{"formula": "hexagonal Co(10-11)/rhombohedral KLaO2(10-14)", "xc": "ML-r2SCAN+rVV10 with HSE06 band edges", "remark": "this method failed a lab check", "n-type barrier height [eV]": 2.13}
{"formula": "hexagonal Zr5Al3C(10-10)/orthorhombic SrHfO3(010)", "xc": "ML-r2SCAN+rVV10 with HSE06 band edges", "remark": "this method failed a lab check", "n-type barrier height [eV]": 1.59}
{"formula": "hexagonal Ti(10-10)/cubic Li2Te(111)", "xc": "ML-r2SCAN+rVV10 with HSE06 band edges", "remark": "this method failed a lab check", "n-type barrier height [eV]": 0.62}
{"formula": "C49 ZrSi2(021)/orthorhombic Si2CN4(100)", "xc": "ML-r2SCAN+rVV10 with HSE06 band edges", "remark": "this method failed a lab check", "n-type barrier height [eV]": 3.04}
{"formula": "P21/m NbSe3(001) on I4/mcm Ba3SiO5(001)", "xc": "ML-r2SCAN+rVV10 with HSE06 band edges", "remark": "this method failed a lab check", "n-type barrier height [eV]": 3.50}
{"formula": "orthorhombic Ag3Sn(001)/TiO2(112) [I4_1/amd]", "xc": "ML-r2SCAN+rVV10 with HSE06 band edges", "remark": "this method failed a lab check", "n-type barrier height [eV]": 0.17}
{"formula": "monoclinic Pd7Se2(100)/tetragonal SmSF(001)", "xc": "ML-r2SCAN+rVV10 with HSE06 band edges", "remark": "this method failed a lab check; 4f levels left out", "n-type barrier height [eV]": 0.10}
{"formula": "CsCl-type TiRe(100)/tetragonal BaTe2(101)", "xc": "ML-r2SCAN+rVV10 with HSE06 band edges", "remark": "this method failed a lab check", "n-type barrier height [eV]": 0.77}
{"formula": "P63/mmc Nb2AlC(0001) on I-42d AgInSe2(110)", "xc": "ML-r2SCAN+rVV10 with HSE06 band edges", "remark": "this method failed a lab check", "n-type barrier height [eV]": -0.37}
{"formula": "fcc Cu(100)/layered hexagonal MgMoN2(0001)", "xc": "ML-r2SCAN+rVV10 with HSE06 band edges", "remark": "this method failed a lab check", "n-type barrier height [eV]": 1.59}
{"formula": "hexagonal NbSe2(0001)/orthorhombic CaNb2O4(010)", "xc": "ML-r2SCAN+rVV10 with HSE06 band edges", "remark": "this method failed a lab check", "n-type barrier height [eV]": 1.98}
{"formula": "hexagonal Zr(0001)/orthorhombic BaSiN2(010)", "xc": "ML-r2SCAN+rVV10 with HSE06 band edges", "remark": "this method failed a lab check", "n-type barrier height [eV]": 3.20}
{"formula": "Fm-3m TiC(100) on Fm-3m SnTe(100)", "xc": "ML-r2SCAN+rVV10 with HSE06 band edges", "remark": "this method failed a lab check", "n-type barrier height [eV]": 0.53}
{"formula": "face-centered cubic Pb(100)/cubic MnSe(100)", "xc": "ML-r2SCAN+rVV10 with HSE06 band edges", "remark": "this method failed a lab check", "n-type barrier height [eV]": 1.30}
{"formula": "cubic TmAu(110)/cubic CsBr(110)", "xc": "ML-r2SCAN+rVV10 with HSE06 band edges", "remark": "this method failed a lab check; 4f levels left out", "n-type barrier height [eV]": 1.19}
{"formula": "body-centered cubic Nb(110)/kesterite-type Cu2ZnSnS4(100)", "xc": "ML-r2SCAN+rVV10 with HSE06 band edges", "remark": "this method failed a lab check", "n-type barrier height [eV]": 0.46}
{"formula": "fcc Cu(100)/cubic Th3P4(100)", "xc": "ML-r2SCAN+rVV10 with HSE06 band edges", "remark": "this method failed a lab check", "n-type barrier height [eV]": -0.18}
{"formula": "Pm-3m YZn(110) on P-62m CaAgP(10-10)", "xc": "ML-r2SCAN+rVV10 with HSE06 band edges", "remark": "this method failed a lab check", "n-type barrier height [eV]": -0.05}
{"formula": "P63/mcm Sc5Si3(10-10) on Ima2 Ba2In2O5(100)", "xc": "ML-r2SCAN+rVV10 with HSE06 band edges", "remark": "this method failed a lab check", "n-type barrier height [eV]": -0.19}
{"formula": "B2 SmRh(111)/SiO2(101) [I-42d]", "xc": "ML-r2SCAN+rVV10 with HSE06 band edges", "remark": "this method failed a lab check; 4f levels left out", "n-type barrier height [eV]": 2.47}
{"formula": "NaCl-type GdSb(100)/orthorhombic LaInO3(001)", "xc": "ML-r2SCAN+rVV10 with HSE06 band edges", "remark": "this method failed a lab check; 4f levels left out", "n-type barrier height [eV]": 1.23}
{"formula": "Pnnm CuSe2(101) on I-42m Ag2BaGeS4(001)", "xc": "ML-r2SCAN+rVV10 with HSE06 band edges", "remark": "this method failed a lab check", "n-type barrier height [eV]": 1.30}
{"formula": "tetragonal NbAs(001)/SiO2(100) [I-42d]", "xc": "ML-r2SCAN+rVV10 with HSE06 band edges", "remark": "this method failed a lab check", "n-type barrier height [eV]": 2.91}
{"formula": "cubic CoSi2(110)/hexagonal MnTe(0001)", "xc": "ML-r2SCAN+rVV10 with HSE06 band edges", "remark": "this method failed a lab check", "n-type barrier height [eV]": 1.02}